Estimated by a model fitted to DFT

Within surrogate r²SCAN+rVV10, MoP (10-11) covered by TiRu (100) is found to have an interface separation energy of 4.67 J/m^2.
I4/mmm XeF2(101) on P-3m1 ZrS2(0001) was studied in surrogate r²SCAN+rVV10, where its interface separation energy equals 0.19 J/m^2.
Within surrogate r²SCAN+rVV10, hexagonal GaN (11-20) covered by CaCO3 (10-11) is found to have an interface separation energy of 0.95 J/m^2.
Within surrogate r²SCAN+rVV10, Pm-3m TmMg(100) on P63mc ZnO(10-10) (remark: this method failed a lab check: work of separation) is found to have an interface separation energy of 2.9 J/m^2.
GaP (110) covered by Cu3TaSe4 (110) was studied in surrogate r²SCAN+rVV10, where its interface separation energy equals 0.87 J/m^2.
V3Ge (110) covered by HfTe3 (001) was studied in surrogate r²SCAN+rVV10, where its interface separation energy equals 2.49 J/m^2.
NiGe (011) covered by TiSi2 (001) (Cmcm) was studied in surrogate r²SCAN+rVV10, where its interface separation energy equals 2.15 J/m^2.
Mo (100) covered by TbMg (100) was studied in surrogate r²SCAN+rVV10, where its interface separation energy equals 3.31 J/m^2.
Within surrogate r²SCAN+rVV10, a film of Cr (110) on B-terminated NbB2 (0001) (remark: this method has passed no lab check, and failed one on pairs that react) is found to have a work of interfacial separation per unit area of 4.87 J/m^2.
Within surrogate r²SCAN+rVV10, TiNb3O6 (10-11) covered by NiSi2 (110) (remark: this method failed a lab check: work of separation) is found to have an interface separation energy of 1.19 J/m^2.
BaTe3 (101) covered by WC (10-10) was studied in surrogate r²SCAN+rVV10 (remark: this method failed a lab check: work of separation), where its interface separation energy equals 0.89 J/m^2.
Within surrogate r²SCAN+rVV10, KLaO2 (0001) covered by Er2O2Se (0001) is found to have an interface separation energy of 0.32 J/m^2.